Rough figures, taken from calculations and perturbed at random

Within approximate HSE06, Ca replacing a Hf atom next to a N_O substitution in baddeleyite-type HfO2 is found to have a location of ε(+2/+1) above the valence band edge of 2.03 eV.